Surrogate-model predictions

[surrogate HSE06] 4H-SiC (P63mc), B at a Si site paired with In on the Si site: binding energy associated with B_Si(0) + In_Si(0) → B_Si–In_Si(0) = 0.79 eV
[ML-predicted HSE06] monoclinic HfO2 (P21/c), W on Hf's site next to W on Hf's site: reaction energy gain for W_Hf(-1) + W_Hf(-1) + e⁻ → W_Hf–W_Hf(-3) = 0.33 eV